Machine-learning estimates, not calculations

Task: estimate the ML-estimated r2SCAN+rVV10 result for an I4/mmm SrGa<sub>4</sub> (112)/P4mm BaTiO<sub>3</sub> (100) stack (remark: this method failed a lab check: work of separation).
Answer: ideal work of separation 1.1 J m-2